Provenance: each value below was estimated by a machine-learned model emulating the named method, and none was calculated or measured. Some random noise has been added.

In this work, the interface segregation energy (referenced to the dopant inside the semiconductor, negative if the best interface site attracts it) for a single C atom replacing Ge at the interface between Ni3Ge and Ge(001) (remark: an idealized interface) at the ML-estimated r2SCAN level is -2.0 eV.
The bulk-to-interface segregation energy obtained with ML-estimated r2SCAN for the Sc3CoC4/SiGe(001) heterointerface hosting Ga on the Si sublattice (remark: an idealized interface) is about -1.0 eV.
At the ML-estimated r2SCAN level, the dopant segregation energy (positive if the dopant prefers the semiconductor interior to every interface site) for an extra Li atom between lattice sites at the interface of Si(110) with an overlayer of Hf2Au (remark: an idealized interface) is -1.07 eV.
System: an extra Ta atom between lattice sites located at the Si(001)/amorphous Ho2Si2O7 boundary (remark: an idealized interface; a learned potential made the glass); functional: ML-estimated r2SCAN; solute segregation energy (energy with the dopant at its preferred interface site less that with it in the semiconductor): -0.4 eV.
The ML-estimated r2SCAN value of the segregation energy (negative when the best interface site is more stable than a site inside the semiconductor) for Sb at a site normally held by Si in the interfacial region of TaNi2/Si(111) (remark: an idealized interface) is about -1.2 eV.
Property: segregation energy (final minus initial energy as the dopant leaves the semiconductor interior for the best interface site); system: an extra N atom between lattice sites where Ni2Si meets SiGe(001) (remark: an idealized interface); ML-estimated r2SCAN value: -2.5 eV.
Property: segregation energy (best interface site versus semiconductor bulk, negative values favour pile-up); system: a single Zn interstitial at the Au/SiGe(001) interface (remark: an idealized interface); ML-estimated r2SCAN value: -2.8 eV.
This section concerns the MoNi4 (relaxed from COD 1523776)/Si(111) interface with substitutional Ge on the Si site (remark: an idealized interface), whose segregation energy in ML-estimated r2SCAN is 0.3 eV.
Next is CoSi2 on Ge(001) with an interstitial Au atom at the interface (remark: an idealized interface), where ML-estimated r2SCAN puts the segregation energy (dopant energy at the best interface site minus that inside the semiconductor) at about -2.72 eV.
ML-estimated r2SCAN puts the interfacial segregation energy (energy at the preferred interface site, taking the semiconductor interior as zero) for Sn occupying one Si site located at the Si(001)/Er5Si3 boundary (remark: an idealized interface) at about -0.36 eV.
Estimated dopant segregation energy for Sn on a host lattice site in the interfacial region of Na/Si(110) (remark: an idealized interface) (ML-estimated r2SCAN): -0.9 eV.
Result for Sn occupying one Si site at the junction of Cu3Se2 and Si(001) (remark: an idealized interface), ML-estimated r2SCAN level, bulk-to-interface segregation energy: about -0.3 eV.
If ML-estimated r2SCAN is used for the S_i defect at the buried interface of NiSi-covered Ge(110) (remark: an idealized interface), the resulting interfacial segregation energy (energy at the preferred interface site, taking the semiconductor interior as zero) is -2.11 eV.
In the ML-estimated r2SCAN description of one B atom in an interstitial position in the interfacial region of TaNi2Ga (relaxed from COD 1522471)/Si(110) (remark: an idealized interface), the interfacial segregation energy (energy at the preferred interface site, taking the semiconductor interior as zero) is about -3.25 eV.
